Machine-learning estimates, not calculations

We ran surrogate r2SCAN+rVV10 on V₂C (010)/ZnGeO₃ (0001) (remark: this method failed a lab check: work of separation) and found that its work of separation is 2 J/m².

When ErMg (111)/Sr₂Ge (100) is calculated with surrogate r2SCAN+rVV10 (remark: this method failed a lab check: work of separation), the work of separation is 1.4 J/m².

When Pm-3m YPt3(111) on R-3c Fe2O3(0001) is calculated with surrogate r2SCAN+rVV10 (remark: this method failed a lab check: work of separation), the work of separation is 2.4 J/m².

We ran surrogate r2SCAN+rVV10 on the Pd (111)–olivine-structured BeAl₂O₄ (101) interface (remark: this method failed a lab check: a work of adhesion's change between two substrates) and found that its work of separation is 1.4 J/m².

We ran surrogate r2SCAN+rVV10 on BiTaO₄ (010)/RbNdS₂ (101̄4) and found that its work of separation is 0.5 J/m².

When Sn (101)/CsN₃ (110) is calculated with surrogate r2SCAN+rVV10 (remark: this method failed a lab check: work of separation), the work of separation is 0.1 J/m².

We ran surrogate r2SCAN+rVV10 on P2/c ScNbO4(110) on Fm-3m Cs2PbCl6(110) and found that its work of separation is 0.3 J/m².

When LaRu₂ (111)/Co₂FeGa (100) is calculated with surrogate r2SCAN+rVV10, the work of separation is 3.2 J/m².

We ran surrogate r2SCAN+rVV10 on R-3m PtCoO2(0001) on I-42d AgGaS2(103) (remark: this method failed a lab check: work of separation) and found that its work of separation is 3.4 J/m².

When Co₂B (101)/BAs (110) is calculated with surrogate r2SCAN+rVV10 (remark: this method failed a lab check: work of separation), the work of separation is 2.7 J/m².

When ZnO (112̄0)/KH (110) is calculated with surrogate r2SCAN+rVV10, the work of separation is 1.3 J/m².

When PtAl (100)/Al (111) is calculated with surrogate r2SCAN+rVV10, the work of separation is 2.6 J/m².